- CoZnCa₄Si₄O₁₄ (P4̄): ML-r2SCAN+U and HSE06 high-frequency relative permittivity 2.8
- HfCa₆O₈ (Fm3̄m): ML-r2SCANh high-frequency relative permittivity 3.2
- In₅AgSe₈ (P4̄2m): ML-r2SCAN r2SCAN electronic dielectric constant 7.3
- Mg3ZnBe4Te8 (P1): ML-HSE06 high-frequency relative permittivity 6.2
- Al2B4C3S15 (I41/amd): ML-r2SCAN r2SCAN electronic dielectric constant 4.5
- Ca₁₅PoS₁₄ (P1): ML-HSE06 high-frequency relative permittivity 4.7
- BaBiO₅As (C2/m): ML-r2SCAN high-frequency relative permittivity 3.6
- Pb₂AsO₃I (P321): ML-HSE06 high-frequency relative permittivity 4.6
- In₄Mn₂K₆Te₉ (C2/m): ML-HSE06 high-frequency relative permittivity 5.8
- NiSbAsO6 (P-31c): ML-r2SCAN+U and PBEsol+U high-frequency relative permittivity 4.3
- HgSrS₂ (R3̄m): ML-HSE06, on the structure from r2SCANh high-frequency dielectric constant (HSE06) 3.8
- GeFe₂P₂O₈ (P2₁/c): ML-HSE06 high-frequency relative permittivity 2.9
- Y₆TeO₁₂ (R3̄): ML-r2SCAN r2SCAN electronic dielectric constant 3.9
- MnSr₂Te₂F₂ (P4̄m2): ML-r2SCAN high-frequency relative permittivity 5.0
- CuS₂O₆F₂ (copper(II) fluorosulfate) (P2₁/c): ML-HSE06 high-frequency relative permittivity 2.4
- MgBi₂O₅ (P2₁/c): ML-r2SCAN+U and HSE06 high-frequency relative permittivity 5.0
- C₅H₁₀BrN₃O (P1̄): ML-HSE06, on the structure from r2SCAN+rVV10 high-frequency relative permittivity 2.7
- Al₂Mg₂O₅ (P3̄m1): ML-HSE06 high-frequency relative permittivity 2.8
- Be₃Ac₄O₉ (Aem2): ML-HSE06 high-frequency relative permittivity 3.8
- IrRhMgS₄ (Imma): ML-r2SCAN r2SCAN electronic dielectric constant 10
- AgAs₃O₈ (P2₁3): ML-r2SCAN high-frequency relative permittivity 3.7
- Na₂SO₄·8H₂O (P1̄): ML-r2SCAN high-frequency relative permittivity 2.2
- LuSb₃Se₆ (P2₁/m): ML-r2SCAN and r2SCAN+rVV10 high-frequency relative permittivity 12
- Sc₂Cu₂O₅ (Pna2₁): ML-r2SCAN and HSE06 high-frequency relative permittivity 4.4